Machine-learning estimates, not calculations

Compound & Functional & Remark & Interfacial work of separation [J m-2] \\
\hline
Pd16S7(110)/Nb3Te(110) junction & estimated r2SCAN+rVV10 & - & 4.8 \\
Co2FeAl(100)/hexagonal MoS2(0001) junction & estimated r2SCAN+rVV10 & this method failed a lab check: work of separation & 2 \\
Pm-3m SrTl(100) on Fd-3m LiZn(100) & estimated r2SCAN+rVV10 & - & 1.5 \\
P63/mcm Zr5Si3(10-10) on Pnma Sb2Se3(101) & estimated r2SCAN+rVV10 & this method failed a lab check: work of separation & 2.7 \\